A fitted model's guesses for real and hypothetical materials

Formula & Method & Remark & DC dielectric constant \\
\hline
melt-quenched amorphous 52GeO$_2$–48SiO$_2$ (mol%) & ML-r²SCAN & a learned potential made the glass & 4.63 \\
melt-quenched amorphous 58La$_2$O$_3$–37Y$_2$O$_3$–5Bi$_2$O$_3$ (mol%) & ML-r²SCAN & a learned potential made the glass & 23.7 \\